Crystal  Space group  Case  Functional  CBM effective mass [m₀]
Co2Mn4Rb8KF21  P-1, No. 2  -  ML-r2SCAN+U  15.8
CaSb2O4  C2/m  -  ML-r2SCAN+rVV10  0.79
V2Ti2GaSe8  Imm2, No. 44  -  ML-r2SCAN  1.20
MgRa2F6  I4/mmm, No. 139  -  ML-r2SCAN  0.46
CoCs3H6  Fm-3m, No. 225  -  ML-r2SCAN  0.92
TlCs4Br6  R-3, No. 148  -  ML-r2SCAN+rVV10  2.25
C14H12HgO8S  P2/c, No. 13  -  ML-r2SCAN+rVV10  3.2
SnIn2BaTe6  C2/c, No. 15  -  ML-r2SCAN+rVV10  0.42
PBi  R3, No. 146  -  ML-HSE06+SOC  0.235
HgIn2AlLaSe7  C2/c, No. 15  -  ML-r2SCAN+rVV10  0.32
H23C28N3O8F4  P1, No. 1  -  ML-r2SCAN+rVV10  12.6
AgLi2GaH6  R3  -  ML-r2SCAN  0.51
C10H17BN4O5  P2_1, No. 4  -  ML-r2SCAN+rVV10  9.2
SrSI  C2/m, No. 12  -  ML-r2SCAN+rVV10  1.34
Zn3O2Se  P6_1, No. 169  -  ML-r2SCAN+rVV10  0.169
Os4ZrHfPu4O20  P2/c, No. 13  -  ML-r2SCAN  8.1
NaTaTe2O7  Pm-3m  carriers: electrons  ML-HSE06 without spin-orbit coupling, over all directions  0.66
ULa3O6Br3  P6_3/m, No. 176  -  ML-r2SCAN  10.4
Bi2SmO4Cl  P4/mmm, No. 123  -  ML-r2SCAN  0.29
SnY3Na3S8  R-3m, No. 166  -  ML-r2SCAN  0.43
MoNd3O7  P2_12_12_1, No. 19  -  ML-r2SCAN+U  5.0
OsSnF6  P-1, No. 2  -  ML-r2SCAN  16.2
K2ZrS3  Cmcm  -  ML-r2SCAN+rVV10  0.76
ZnB3As3Se  R3m  -  ML-r2SCAN  0.33